Output of a DFT surrogate for materials that may not exist (not simulated directly).

Within ML-DFT-r2SCAN, KRbZn2O3 (space group Cc) is found to have a mh* (DOS) of 5.8 m_e.